These calculated values have been blurred a little, so none is exact.

The approximate HSE06 hybrid DFT 3D migration barrier for manganese interstitial migration in GaSb (doubly positive, unpaired electrons: 5) is about 0.2 eV.
Next is beryllium interstitial migration in orthorhombic YF3 (Pnma, orthorhombic, doubly positive), where approximate r2SCAN meta-GGA puts the E_m along [0 1 0] at about 1.49 eV.
For reference, the approximate HSE06 hybrid DFT 3D migration barrier for vacancy-assisted diffusion of substitutional aluminum on zinc sites in zinc blende ZnS (F-43m, cubic, singly negative) is about 1.6 eV.
At the approximate r2SCAN meta-GGA level, the E_m along [0 0 1] for Y migration by the vacancy mechanism in TiO2 (P42/mnm, rutile, on Ti's site, paired with a vacancy of Ti, charge -5) (remark: The guest and the vacancy have formal charges of one sign, so they may repel, and be kept together only by the definition) is 2.8 eV.
